Machine-learning estimates, not calculations

## Ti9Se2(010) grown on tetragonal YSi2(103)
ML-r2SCAN+rVV10 results
ideal work of separation (W_sep): 1.91 J/m²

## In(101)–WB(110) interface
ML-r2SCAN+rVV10 results
remark: this method has passed no lab check, and failed one on pairs that react
separation work: 1.87 J/m²